At the ML-r²SCAN+rVV10 level, monoclinic C<sub>6</sub>H<sub>2</sub>O<sub>2</sub>Cl<sub>4</sub> (P2<sub>1</sub>/c, no. 14) shows an estimated direct-gap volume deformation potential a<sub>V</sub> of 0.8 eV.

According to ML-r2SCAN, rhombohedral BaScAl<sub>3</sub>O<sub>7</sub> (R3, no. 146) has an estimated direct-gap volume deformation potential a<sub>V</sub> of -4.6 eV.

At the ML-r2SCAN level, orthorhombic GeIrTe (Pbca, no. 61) shows an estimated direct-gap volume deformation potential a<sub>V</sub> of -1.7 eV.

According to ML-r2SCAN, orthorhombic Gd<sub>2</sub>O<sub>2</sub>(O<sub>2</sub>) (Amm2, no. 38) has an estimated direct-gap volume deformation potential a<sub>V</sub> of -2.0 eV.

According to ML-r2SCAN, Ba2ZrGeS5 (C2/c) has an estimated direct-gap volume deformation potential a<sub>V</sub> of 3.6 eV.

According to ML-r²SCAN+rVV10, monoclinic C<sub>22</sub>H<sub>12</sub>Cl<sub>2</sub> (P2<sub>1</sub>/c, no. 14) has an estimated direct-gap volume deformation potential a<sub>V</sub> of 0.8 eV.

According to ML-r²SCAN+rVV10, orthorhombic Be<sub>3</sub>Zn<sub>3</sub>CdO<sub>7</sub> (Cmc2<sub>1</sub>, no. 36) has an estimated direct-gap volume deformation potential a<sub>V</sub> of -2.7 eV.

At the ML-r2SCAN level, LaNbO4 (I41/a) shows an estimated direct-gap volume deformation potential a<sub>V</sub> of -0.5 eV.

At the ML-r2SCAN level, tetragonal Ba<sub>5</sub>Cu<sub>2</sub>O<sub>8</sub> (I4/mmm, no. 139) shows an estimated direct-gap volume deformation potential a<sub>V</sub> of -0.3 eV.

According to ML-r²SCAN+U, monoclinic Ra<sub>3</sub>SrSc<sub>9</sub>Mn<sub>3</sub>O<sub>24</sub> (P2<sub>1</sub>, no. 4) has an estimated direct-gap volume deformation potential a<sub>V</sub> of -1.2 eV.

At the ML-r²SCAN+rVV10 level, S2O3F2 (P-1) shows an estimated direct-gap volume deformation potential a<sub>V</sub> of 0.9 eV.

At the ML-r²SCAN+rVV10 level, monoclinic Cs<sub>6</sub>Fe<sub>5</sub>I<sub>6</sub>F<sub>10</sub> (C2/m, no. 12) shows an estimated direct-gap volume deformation potential a<sub>V</sub> of 0.2 eV.

According to ML-r2SCAN, In4S3 (Cmc21) has an estimated direct-gap volume deformation potential a<sub>V</sub> of 2.5 eV.

At the ML-r²SCAN+U level, monoclinic NaCuNiO<sub>2</sub> (Cm, no. 8) shows an estimated direct-gap volume deformation potential a<sub>V</sub> of -0.3 eV.

According to ML-r2SCAN, monoclinic Sr<sub>2</sub>ZrO<sub>4</sub> (C2/m, no. 12) has an estimated direct-gap volume deformation potential a<sub>V</sub> of -1.6 eV.

According to ML-r²SCAN+U, Sr2TaVO6 (Amm2) has an estimated direct-gap volume deformation potential a<sub>V</sub> of 2.9 eV.